Output of a DFT surrogate for real and hypothetical materials (not simulated directly)

ZnAs6S10 (P31m) | ML-r²SCAN+rVV10 (remark: without LO-TO splitting) | highest zone-center phonon 373 cm-1
Ga2ZrO5 (Cmcm, #63) | ML-r2SCAN (remark: without LO-TO splitting) | highest zone-center phonon 805 cm-1
MnNi2O4·2H2O (C2/c, #15) | ML-r²SCAN+U+rVV10 (remark: without LO-TO splitting) | highest zone-center phonon 3437 cm-1
Sr4Nd6O12S (I-43m, #217) | ML-r2SCAN (remark: without LO-TO splitting) | highest zone-center phonon 556 cm-1